Rough figures, taken from calculations and perturbed at random.

With exchange and correlation described by approximate HSE06 hybrid DFT, the E_CBM - E(−1/−3) for Si incorporated on the Al sublattice neighboring Y incorporated on the Al sublattice in alpha-Al2O3 (R-3c, #167) (remark: Si_Al–Y_Al(-3) may not be converged; some electrons of Si_Al–Y_Al(-3) may be the host's own) is about 1.06 eV.
Note on H in an interfacial interstitial site of the Ge-on-Si(001) heterostructure (1.69×10¹⁴ per cm²): energy change on moving the impurity from bulk germanium to the interface with approximate r2SCAN meta-GGA is -0.3 eV.
Note that the approximate HSE06 hybrid DFT complex binding energy (Fermi level at the conduction band minimum, positive = bound) for an As substitutional neighboring a S substitutional in Ge-I is about 0.98 eV.
Q: What is the approximate HSE06 hybrid DFT energy to transfer the dopant from the In0.25Ga0.75N interior to the interface for oxygen occupying the nitrogen site at the boundary between the In0.25Ga0.75N layer and the underlying GaN(0001) (2.85×10¹⁴ per cm²)? A: 0.1 eV.
The predicted complex binding energy (Hf_{Al}^• + V_{O}^•• → (Hf_{Al}-V_{O})^•••, positive = bound) for Hf on Al's site next to a vacancy of O in rhombohedral LaAlO3 (R-3c), using approximate HSE06 hybrid DFT, is about -1.4 eV.
Next is the Mo(La) alloy at 900 K, where approximate r2SCAN meta-GGA puts the free energy change per solute atom on segregation from the bulk to grain boundaries at about -2.07 eV.
We consider Be incorporated on the In sublattice neighboring Zn incorporated on the In sublattice in ZB InP (remark: the host may rearrange around Be_In–Zn_In(0)), for which the approximate HSE06 hybrid DFT complex binding energy (Fermi level at the valence band maximum, positive = bound) is 0.42 eV.
Applied to phosphorus occupying the arsenic site at the boundary between the AlAs layer and the underlying GaAs(001) (1.56×10¹⁴ per cm²), approximate HSE06 hybrid DFT gives the energy of the As-site substitutional defect in the first atomic layer on the GaAs side, relative to the primary interface site as about 0.02 eV.
Here the E(impurity in Si0.5Ge0.5) − E(impurity in Ge) for Al_Ge or Al_Si at the Si0.5Ge0.5/Ge(001) heterointerface (1.55×10¹⁴ per cm²) (remark: the alloy is an ordered stand-in) is given by approximate r2SCAN meta-GGA as 0.14 eV.
The approximate HSE06 hybrid DFT metastable E_CBM - E(0/−1) for interstitial H in B1 MgO is about 2.06 eV.
Modelling Fe incorporated on the Ga sublattice neighboring the N vacancy in wurtzite GaN with approximate HSE06 hybrid DFT, one finds that the complex binding energy (Fe_{Ga}′ + V_{N}^• → (Fe_{Ga}-V_{N})^×, positive = bound) is 1.41 eV.
